Estimated by a model fitted to DFT

crystal  method  remark  work of separation [J/m²]
orthorhombic ScSi(111) on M'-GdTaO₄(010)  ML-predicted r2SCAN+rVV10  this method failed a lab check: work of separation  1.08
tetragonal NbAs(103) on orthorhombic YGe₃(001)  ML-predicted r2SCAN+rVV10  -  1.67
Fm-3m Pd(110) on P63/mmc CaIn2P2(0001)  ML-predicted r2SCAN+rVV10  this method failed a lab check: work of separation  3.34
hexagonal AlB₂(101̄2) on tetragonal Ba₂SnO₄(001)  ML-predicted r2SCAN+rVV10  this method failed a lab check: work of separation  1.57
monoclinic Pt₃Si(101̄) on orthorhombic BaSiN₂(010)  ML-predicted r2SCAN+rVV10  this method failed a lab check: work of separation  1.7
P4/mmm MnPd(001) on I4/mmm Pt2Si(112)  ML-predicted r2SCAN+rVV10  -  3.46
Ca(001) bonded to LiYF₄(112) (scheelite type)  ML-predicted r2SCAN+rVV10  this method failed a lab check: a work of adhesion's change between two substrates  0.64
In(101) bonded to BaSO₄(100) (baryte type)  ML-predicted r2SCAN+rVV10  this method failed a lab check: a work of adhesion's change between two substrates  0.4
tetragonal Ta₂Si(211) on cubic PrB₆(111)  ML-predicted r2SCAN+rVV10  -  2.94
fcc Cu(111) on tetragonal Ni₃P(110)  ML-predicted r2SCAN+rVV10  -  3.05
cubic LaMg(110) on tetragonal FeNi(101)  ML-predicted r2SCAN+rVV10  -  2.84
rhombohedral Y₂C(0001) on rhombohedral KYS₂(101̄1)  ML-predicted r2SCAN+rVV10  this method failed a lab check: work of separation  0.94
bcc Nb(110) on L12 ThRh₃(110)  ML-predicted r2SCAN+rVV10  -  4.97
AgMg(110) bonded to PdSi(111) (MnP type)  ML-predicted r2SCAN+rVV10  this method has passed no lab check, and failed one on pairs that react  2.18
GaSe(0001) [P6₃/mmc] on tetragonal Bi₂O₂Se(112)  ML-predicted r2SCAN+rVV10  -  0.32
orthorhombic CaAg(010) on trigonal Ti₂O(011̄1)  ML-predicted r2SCAN+rVV10  -  1.46